| Formula | Symmetry | Functional | G-modulus [GPa] |
|---|---|---|---|
| intermetallic AlZrOs2 | Fm-3m, No. 225 | ML-DFT-r2SCAN | 99 |